Machine-learning estimates, not calculations

[ML-HSE06] hafnon, HfSiO4, vacancy of O next to interstitial Ni: energy lowering upon pairing, v_O(0) + Ni_i(+1) → v_O–Ni_i(+1) = 1.58 eV
[ML-predicted HSE06] monoclinic ZrO2, In substituting for Zr in the first coordination shell of a single P atom replacing O: binding energy of the complex formed via In_Zr(-1) + P_O(+3) → In_Zr–P_O(+2) = 1.44 eV
[ML-HSE06] α-quartz SiO2, Cu interstitial paired with an O_i interstitial (remark: shallow levels aren't counted): E(+1/0) − E_VBM = 2.85 eV
[ML-HSE06] ZrSiO4, Nb on interstitial sites, q = +5, zircon-type: rate-limiting migration barrier = 1.14 eV